Rough figures, taken from calculations and perturbed at random

crystal  symmetry  system  theory  remark  result
Y3Al5O12  Ia-3d  N_O–V_O complex carrying total charge -1, garnet  approximate r2SCAN  At the highest saddle the closed shell isn't the lowest electronic state  kinetic barrier to long-range diffusion (along [1 -1 -1]) 4.29 eV
HfO2  Pca21  vacancy-mediated Sc_Hf (V_Hf partner) carrying total charge -5, polar orthorhombic  approximate HSE06  The guest and the vacancy have formal charges of one sign, so they may repel, and be kept together only by the definition; The r2SCAN search in 96 sites also met a path whose top is at only about 2.2 eV  migration barrier (along [0 0 1]) 2.75 eV
ZrO2  -  Ru on interstitial sites, q = +4, monoclinic, unpaired electrons: 2  approximate r2SCAN  -  activation energy for migration (along [1 0 1]) 2.9 eV
orthorhombic YF3  -  interstitially diffusing Ti with charge +4  approximate HSE06  -  migration enthalpy (along [0 1 0]) 1.99 eV
InP  -  Au interstitial [+1], zinc-blende  approximate r2SCAN  -  migration barrier (in all three dimensions) 0.73 eV
θ-Al2O3  -  interstitial S atom carrying total charge 0  approximate r2SCAN  -  hopping barrier for long-range diffusion (along [0 1 0]) 0.22 eV
SiC  -  interstitial Br atom in the +1 charge state, 3C  approximate HSE06  r2SCAN's barrier changed by -0.31 eV from the smaller supercell to the larger, so it may not be converged in the cell's size; In r2SCAN a form with the displaced host atom further from the guest, or the host further rearranged, lies up to 0.4 eV below the lowest compact form  long-range migration barrier (in all three dimensions) 1.26 eV
ZnTe  F-43m  migration of interstitial Pt, zinc-blende, charge 0  approximate r2SCAN  -  hopping barrier for long-range diffusion (in all three dimensions) 0.6 eV
rhombohedral YOF  -  Mn_i in the +3 charge state, unpaired electrons: 4  approximate HSE06  r2SCAN's barrier changed by +0.32 eV from the smaller supercell to the larger, so it may not be converged in the cell's size; In r2SCAN a form with the displaced host atom further from the guest, or the host further rearranged, lies up to 0.4 eV below the lowest compact form; In r2SCAN the search met a form with two or more host atoms on other elements' sites, 2.9 eV under the path's top; The r2SCAN search in 96 sites also met a path whose top is at only about 2.0 eV; The lowest form's or the saddle's largest moves, in the smaller cell and then in HSE06, add up to over 0.8 Å, so HSE06's value is less sure  migration barrier (within the (0 0 1) plane) 2.16 eV
fluorite CaF2  -  interstitial Cr in the +1 charge state, unpaired electrons: 5  approximate HSE06  r2SCAN's barrier changed by -0.31 eV from the smaller supercell to the larger, so it may not be converged in the cell's size  migration barrier (in all three dimensions) 2.1 eV
MgO  Fm-3m  migration of interstitial C, rock-salt, charge +4  approximate r2SCAN  -  long-range migration barrier (in all three dimensions) 2.48 eV
Ru  P63/mmc  diffusing N interstitials, hcp  approximate r2SCAN  -  migration energy (along [0 0 1]) 1.03 eV
HfSiO4  I41/amd  nitrogen migration by the vacancy mechanism, zircon-type, on O's site, paired with a vacancy of O, charge +1  approximate r2SCAN  In r2SCAN a form with the empty site further from the guest, or the host further rearranged, lies up to 0.4 eV below the lowest compact form  migration barrier (along [1 0 0]) 1.85 eV
GeO2  -  Hf interstitial [+2], α-quartz  approximate HSE06  The program warned of excitonic_instability at the lowest form or on the highest hop, so an electronic state may not be the lowest; At the highest saddle the closed shell isn't the lowest electronic state  energy barrier for diffusion (excluding formation) (along [0 0 1]) 2.33 eV
C  Fd-3m  S hopping via vacancies, diamond-cubic, on C's site, paired with a vacancy of C, charge 0  approximate HSE06  The program warned of excitonic_instability at the lowest form or on the highest hop, so an electronic state may not be the lowest  diffusion barrier (in all three dimensions) 8.4 eV
zinc-blende BAs  -  Sn atom at an interstitial site carrying total charge 0  approximate HSE06  -  diffusion barrier (in all three dimensions) 2.9 eV
TiO2  I41/amd  Be migration by the interstitial mechanism, anatase, charge +2  approximate r2SCAN  -  activation energy for migration (in all three dimensions) 1.2 eV
SiO2  P3221  interstitially diffusing Ga carrying total charge +1, α-quartz  approximate r2SCAN  -  migration barrier (along [0 0 1]) 0.33 eV
AlAs  F-43m  Ni_i in charge state 0, zinc-blende  approximate HSE06  -  migration energy (in all three dimensions) 0.57 eV
CdTe  F-43m  migration of interstitial K, zinc-blende, charge +1  approximate r2SCAN  -  migration barrier (in all three dimensions) 0.69 eV
β-silicon nitride  -  vanadium interstitial migration, 2+ charge state, unpaired electrons: 3  approximate HSE  -  E_m along [0 0 1] 1.04 eV
rock-salt TiC  -  vacancy-mediated W_Ti (V_Ti partner)  approximate r2SCAN  The C atoms round a vacancy of Ti can bond to each other in many ways, of which a search meets only some  migration barrier (in all three dimensions) 6.72 eV
ZrSiO4  -  mobile interstitial N in the -3 charge state, zircon-type  approximate r2SCAN  -  migration barrier (in all three dimensions) 1.15 eV
GaSb  -  N atom at an interstitial site in charge state -1, zinc-blende  approximate r2SCAN  r2SCAN's barrier changed by -0.35 eV from the smaller supercell to the larger, so it may not be converged in the cell's size; The final single points moved r2SCAN's barrier by +0.31 eV, so it depends on the k-points, or on which electronic state a run finds  migration barrier (in all three dimensions) 1.27 eV